orthorhombic Na2MgS2 (space group #72) was studied in ML-r2SCAN, where its estimated band gap equals 3.46 eV.
Within ML-r2SCAN, hexagonal Ca9In9Ge6B2Pd5 (space group #189) is found to have an estimated band gap of 0.00 eV.
Within ML-r²SCAN+rVV10, tetragonal La4Mn3Sb8 (space group #121) is found to have an estimated band gap of 0.00 eV.
cubic Y4GeAs3 (space group #221) was studied in ML-r2SCAN, where its estimated band gap equals 0.00 eV.